Pt5SiS2 (I4/mmm) by ML-r2SCAN+rVV10 => estimated band gap 0.00 eV
CdZnSe$_{2}$ (Cm, #8), antimony on the selenium site (SbSe) by ML-HSE06 (remark: further charges may be stable) => transition level above valence band (0/-1) 0.85 eV
TaNiSi$_{4}$Au$_{4}$ (P-31m, #162) by ML-r2SCAN => bulk modulus 143 GPa
amorphous Si$_{0.65}$La$_{0.25}$Ta$_{0.1}$O$_{1.93}$ by ML-r2SCAN (remark: a learned potential made the glass) => formation energy -3.12 eV/atom
Hf$_{2}$GeC$_{3}$ (P-3m1, #164), neutral carbon-site vacancy (VC), C-rich regime by ML-r2SCAN => defect formation energy -0.22 eV
Ga$_{2}$SbAs (I-42d, #122), iron on the antimony site (FeSb), under the most favorable growth conditions for the defect by ML-r2SCAN+rVV10 with HSE06 band edges (remark: further charges may be stable) => formation energy with Fermi level in mid gap 1.51 eV
K2HgTiTe4 (I-42m), at 300 K by ML-r2SCAN => isotopically pure lattice thermal conductivity 0.48 W/(m K)
Bi in Cu at 450 K by ML-r2SCAN => free energy of segregation to grain boundaries -1.05 eV
Sr$_{2}$AgF$_{8}$ (Immm, #71) by ML-r2SCAN and HSE06 => static permittivity 7.8
BaIrMg$_{6}$ (Immm, #71), (010) slab by ML-r2SCAN => work function 3.11 eV
β-Al1.25In0.25Ga0.5O3/β-Al0.75In0.25GaO3 on β-Al0.25Ga1.75O3(010) by an ML model of a dielectric-dependent hybrid + spin-orbit coupling (remark: this method failed a lab check) => electron barrier from the first layer into the second -0.24 eV
Ca$_{5}$Ga$_{2}$Sb$_{6}$ (Pbam, #55), hydrogen interstitial ($\mathrm{H_{i}}$), under the most favorable growth conditions for the defect by ML-r2SCAN+rVV10 with HSE06 band edges (remark: further charges may be stable) => formation energy with Fermi level in mid gap 1.31 eV